Rough figures, taken from calculations and perturbed at random.

System: P63/mmc La(0001) on Fm-3m VN(100); functional: approximate r²SCAN+rVV10; interfacial work of separation: 1.7 J/m².
The approximate DFT-HSE06 number for the band offset shift (In0.5Ga0.5As − InP) of the Sb-on-As or Sb-on-P substitutional defect at the interface of In0.5Ga0.5As on (001) InP (1.43×10¹⁴ per cm²) is 0.01 eV.
The predicted binding energy of the complex (neutral defects, positive if bound) for the V_Te–Ga_Cd center in zinc-blende cadmium telluride, using approximate DFT-HSE06, is 0.62 eV.
The migration barrier in all three dimensions for Si migration by the interstitial mechanism in Al2O3 (R-3c, corundum, charge +4) (remark: r2SCAN's barrier changed by +0.51 eV from the smaller supercell to the larger, so it may not be converged in the cell's size), according to approximate DFT-HSE06, is 4.10 eV.
For reference, the approximate r²SCAN+rVV10 with HSE06 band edges band offset VBM(BiTeBr) − VBM(PbBi2Te4) for PbBi2Te4 on BiTeBr (remark: this method failed a lab check: barrier for holes) is about -1.3 eV.
